Surrogate-model predictions

## 3C-SiC, Au on C's site next to Na on C's site
ML-HSE06 results
fixed-charge binding energy (q = +3): 0.96 eV

## HfO2, O-site P with an adjacent O vacancy in the -1 charge state, monoclinic
ML-predicted r2SCAN results
kinetic barrier to long-range diffusion: 3.1 eV